Surrogate-model predictions

Q: What does surrogate HSE06 give for the F_C substitutional defect paired with one Li atom in an interstitial position at nearest-neighbour distance in 4H-SiC?
A: The binding energy of the +4 complex is -1.04 eV.

Task: estimate the ML-predicted r2SCAN result for vacancy-assisted W on Ir sites (with V_Ir) in Ir (space group Fm-3m) (fcc).
Answer: migration energy 2.57 eV

Q: What does estimated HSE06 give for Sc at a site normally held by Hf adjacent to Si occupying one O site in Hf0.5Zr0.5O2 in hafnia's polar orthorhombic form, with Hf and Zr in alternate (001) planes?
A: The charge-neutral pair binding energy is 2.83 eV.

Task: estimate the ML-predicted HSE06 result for the In_Al-N_i complex in α-Al2O3 (space group R-3c) (remark: shallow levels aren't counted).
Answer: location of ε(-1/-3) above the valence band edge 7.96 eV